These calculated values have been blurred a little, so none is exact.

Checked the approximate r2SCAN meta-GGA migration barrier in all three dimensions for Co migration by the interstitial mechanism in ZnTe (F-43m, zinc-blende, charge +1, unpaired electrons: 2) (remark: The search reached its limit of time before it had tried every likely hop, so a lower path is likelier than usual) and got about 0.1 eV.
Approximate r2SCAN meta-GGA predicts the energy barrier for migration within the (0 0 1) plane for Pd migration by the vacancy mechanism in TaN (P-6m2, WC-type, on Ta's site, paired with a vacancy of Ta) to be 3.35 eV.
The approximate r2SCAN meta-GGA value of the energy barrier for migration within the (-1 0 2) plane for Ca_{i} migration in monoclinic ZrO2 (No. 14, +2 charge state) is 2.04 eV.
Within the approximate HSE06 hybrid DFT approximation, the migration barrier in all three dimensions for vacancy-mediated lithium diffusion on the cadmium sublattice in zinc-blende CdTe (No. 216, -3 charge state) (remark: The guest and the vacancy have formal charges of one sign, so they may repel, and be kept together only by the definition) takes the value about 0.9 eV.
Evaluating the energy barrier for migration within the (0 1 0) plane for Zr migration by the vacancy mechanism in HfO2 (Pca21, polar orthorhombic, on Hf's site, paired with a vacancy of Hf, charge -4) (remark: The r2SCAN search in 96 sites also met a path whose top is at only about 2.3 eV) with approximate HSE06 hybrid DFT gives 2.94 eV.
Result for vacancy-mediated cobalt diffusion on the copper sublattice in fcc Cu (No. 225), approximate r2SCAN meta-GGA level, migration barrier in all three dimensions: about 1.02 eV.
